Output of a DFT surrogate for materials that may not exist (not calculations)

Within ML-r²SCAN, PdZn7Ge8As12P4 [P1, no. 1] is found to have a Young's modulus of elasticity of 98 GPa.